Estimated by a model fitted to DFT

With ML-HSE06, we obtain for Si substituting for O with the Ni-on-Ti substitution as its nearest neighbour in anatase TiO2 (I41/amd) a reaction energy gain for Ni_Ti(-2) + Si_O(+2) → Ni_Ti–Si_O(0) of 1.69 eV.
With ML-predicted HSE06, we obtain for Lu on Ga's site next to P on As's site in zinc-blende GaAs (F-43m) a pair binding energy at total charge 0 of 0.12 eV.
Calculations on the O_i defect with the N-on-O substitution as its nearest neighbour in beta-Ga2O3 with ML-HSE06 yield a pair binding energy (N_O(-1) + O_i(0) → N_O–O_i(-1)) of 0.58 eV.
Calculations on a C_Ge substitution next to a Cu_Ge substitution in germanium with ML-predicted HSE06 (remark: shallow levels aren't counted) yield a -1/-3 level, VBM-referenced of 0.57 eV.